These calculated values have been blurred a little, so none is exact

We ran approximate r2SCAN on H hopping between interstitial positions in corundum aluminum oxide (1- charge state) and found that its ΔEm for 3D migration is 1.81 eV.